Approximate values from a learned model for possibly hypothetical materials (not first-principles results):

We ran ML-r2SCAN with HSE06 band edges on the GaN(000-1)–ScIn3 interface (remark: this method failed a lab check) and found that its p-type Schottky barrier height is 2.69 eV.

When the InGaP2(001)–Sc3RuC4 interface is calculated with ML-r2SCAN with HSE06 band edges (remark: this method failed a lab check), the p-type Schottky barrier height is 1.17 eV.

When the 3C-SiC(100)–PdSi interface is calculated with ML-r2SCAN with HSE06 band edges (remark: this method failed a lab check), the p-type Schottky barrier height is 1.66 eV.

When the CdS(10-10)–W2B interface is calculated with ML-r2SCAN with HSE06 band edges (remark: this method failed a lab check), the p-type Schottky barrier height is 2.03 eV.

We ran ML-r2SCAN with HSE06 band edges on the SiGe(100)–Ti5Ge3 interface (remark: this method failed a lab check) and found that its p-type Schottky barrier height is 0.45 eV.

When the AlN(0001)–V2C interface is calculated with ML-r2SCAN with HSE06 band edges (remark: this method failed a lab check), the p-type Schottky barrier height is 3.10 eV.

We ran ML-r2SCAN with HSE06 band edges on the ZnO(0001)–TiAl3 interface (remark: this method failed a lab check) and found that its p-type Schottky barrier height is 3.29 eV.

We ran ML-r2SCAN with HSE06 band edges on the Si(100)–ScPd2Ga interface (remark: this method failed a lab check) and found that its p-type Schottky barrier height is 0.79 eV.

We ran ML-r2SCAN with HSE06 band edges on the diamond(110)–Yb interface (remark: this method failed a lab check) and found that its p-type Schottky barrier height is 1.10 eV.

We ran ML-r2SCAN with HSE06 band edges on Zr2Si on BP(110) (remark: this method failed a lab check) and found that its p-type Schottky barrier height is 0.74 eV.

We ran ML-r2SCAN with HSE06 band edges on the β-Ga2O3(001)–WIr3 interface (remark: this method failed a lab check) and found that its p-type Schottky barrier height is 3.34 eV.

We ran ML-r2SCAN with HSE06 band edges on the Si(111)–HfZn2 interface (remark: this method failed a lab check) and found that its p-type Schottky barrier height is 0.80 eV.

We ran ML-r2SCAN with HSE06 band edges on LaC2 on CdSe(10-10) (remark: this method failed a lab check) and found that its p-type Schottky barrier height is 1.78 eV.

When the AlN(000-1)–Ti3Pd5 interface is calculated with ML-r2SCAN with HSE06 band edges (remark: this method failed a lab check), the p-type Schottky barrier height is 3.31 eV.

When the AlGaN2(000-1)–V3Pd interface is calculated with ML-r2SCAN with HSE06 band edges (remark: this method failed a lab check), the p-type Schottky barrier height is 2.53 eV.

We ran ML-r2SCAN with HSE06 band edges on the In2AsP(001)–ScPd interface (remark: this method failed a lab check) and found that its p-type Schottky barrier height is 1.01 eV.

When the SiGe(100)–Y5Si3 interface is calculated with ML-r2SCAN with HSE06 band edges (remark: this method failed a lab check), the p-type Schottky barrier height is 0.68 eV.

When the AlGaN2(0001)–C49-TiSi2 interface is calculated with ML-r2SCAN with HSE06 band edges (remark: this method failed a lab check), the p-type Schottky barrier height is 2.90 eV.

We ran ML-r2SCAN with HSE06 band edges on the InGaAs2(001)–FeCo2Si interface (remark: this method failed a lab check) and found that its p-type Schottky barrier height is 0.58 eV.

We ran ML-r2SCAN with HSE06 band edges on Nb3In on Si(110) (remark: this method failed a lab check) and found that its p-type Schottky barrier height is 0.76 eV.

We ran ML-r2SCAN with HSE06 band edges on the 4H-SiC(0001)–NbB interface (remark: this method failed a lab check) and found that its p-type Schottky barrier height is 1.90 eV.

We ran ML-r2SCAN with HSE06 band edges on Pt2Ge on InGaAs2(001) (remark: this method failed a lab check) and found that its p-type Schottky barrier height is 0.46 eV.

We ran ML-r2SCAN with HSE06 band edges on HfSn on 4H-SiC(000-1) (remark: this method failed a lab check) and found that its p-type Schottky barrier height is 1.95 eV.

When the F-terminated diamond(110)–ErPt2 interface is calculated with ML-r2SCAN with HSE06 band edges (remark: this method failed a lab check; 4f levels left out), the p-type Schottky barrier height is 4.60 eV.

We ran ML-r2SCAN with HSE06 band edges on the AlGaN2(10-10)–Nb2Se3 interface (remark: this method failed a lab check) and found that its p-type Schottky barrier height is 2.27 eV.

When the ZnO(0001)–AuPb3 interface is calculated with ML-r2SCAN with HSE06 band edges (remark: this method failed a lab check), the p-type Schottky barrier height is 2.86 eV.

When the GaN(0001)–Mo3Si interface is calculated with ML-r2SCAN with HSE06 band edges (remark: this method failed a lab check), the p-type Schottky barrier height is 2.31 eV.

When Pd2Ge on In2AsP(001) is calculated with ML-r2SCAN with HSE06 band edges (remark: this method failed a lab check), the p-type Schottky barrier height is 0.67 eV.

We ran ML-r2SCAN with HSE06 band edges on Pd2B on InGaAs2(001) (remark: this method failed a lab check) and found that its p-type Schottky barrier height is 0.48 eV.

When the O-terminated diamond(100)–Os interface is calculated with ML-r2SCAN with HSE06 band edges (remark: this method failed a lab check), the p-type Schottky barrier height is 2.03 eV.

When the SiGe(100)–HfGe interface is calculated with ML-r2SCAN with HSE06 band edges (remark: this method failed a lab check), the p-type Schottky barrier height is 0.45 eV.

We ran ML-r2SCAN with HSE06 band edges on the SiGe(110)–Pt interface (remark: this method failed a lab check) and found that its p-type Schottky barrier height is 0.21 eV.